Machine-learning estimates, not calculations

Al hopping between interstitial positions in monoclinic HfO2 (space group #14) (q = -1) was studied in ML-estimated r²SCAN, where its migration barrier equals 2.15 eV.